Output of a DFT surrogate for known or invented materials (not calculations):

Cl$_6$CsFeMn in P312, (10$\bar{1}$1) surface by ML-r2SCAN+U → predicted gap at face 1.17 eV
Mg$_2$O$_4$Si in Pnma, (101) surface by ML-r2SCAN+U → predicted gap at face 3.79 eV
InNaS$_2$ in R$\bar{3}$m, (10$\bar{1}$1) surface by ML-DFT (r2SCAN) → predicted gap at face 2.10 eV
I$_4$Rb$_2$Zn in P2$_1$/m, (100) surface by ML-r2SCAN+rVV10 → predicted gap at face 3.49 eV
MgCr2O4 in Fd-3m, (111) surface by ML-DFT (r2SCAN) → predicted gap at face 0.81 eV
GdBi2O4H in P4/mmm, (001) surface by ML-DFT (r2SCAN) → predicted gap at face 1.47 eV
O$_6$Sn$_2$Ti in P4$_2$/mnm, (110) surface by ML-DFT (r2SCAN) → predicted gap at face 1.70 eV
BaZr5O11 in Pnma, (010) surface by ML-DFT (r2SCAN) → predicted gap at face 3.77 eV
NaBiMo2O8 in I-4, (121) surface by ML-r2SCAN+rVV10 → predicted gap at face 2.91 eV
Cl$_5$Cs$_2$OW in I4mm, (100) surface by ML-DFT (r2SCAN) → predicted gap at face 1.92 eV
LiNaO$_4$Se in P2$_1$/c, (010) surface by ML-r2SCAN+rVV10 → predicted gap at face 4.41 eV
AlBaLa$_3$S$_7$ in P6$_3$, (10$\bar{1}$0) surface by ML-DFT (r2SCAN) → predicted gap at face 2.54 eV